Q: What does ML-r²SCAN+rVV10 give for cubic RhSi(110) on a tetragonal CuInSe2(101) substrate, lattice match 2 (remark: this method failed a lab check)?
A: The work of separation is 1.17 J/m^2.

Q: What does ML-r²SCAN give for RhRuHfMg (F-43m, cubic)?
A: The heat of formation is -0.65 eV/atom.

Q: What does ML-r²SCAN+rVV10 give for a-HfLaOxNy (Hf:La = 79:21, O:N = 81:19) (remark: a learned potential made the glass)?
A: The elastic modulus (E) is 131 GPa.

Task: estimate the ML-HSE06 result for CsPH (P1, triclinic).
Answer: estimated band-gap energy 2.60 eV

Q: What does ML-HSE06 give for a Te-site vacancy in TaAg3Te4 (P-43m, cubic) (remark: further charges may be stable)?
A: The (0/-) CTL above the VBM is 1.66 eV.

Task: estimate the ML-r²SCAN result for amorphous Cu15Fe70Ti15 alloy (remark: a learned potential made the glass; the modulus is about 15% above a fully relaxed glass's).
Answer: elastic modulus (E) 128 GPa

Task: estimate the ML-r²SCAN result for the (10-12) facet of MoAlO3 (P-31m, trigonal) (from the bulk band edges).
Answer: ionisation energy 5.85 eV

Task: estimate the ML-r²SCAN+rVV10 with HSE06 band edges result for cubic LaCd(110) on top of cubic ZnSe(110) (remark: this method failed a lab check).
Answer: n-SBH 0.49 eV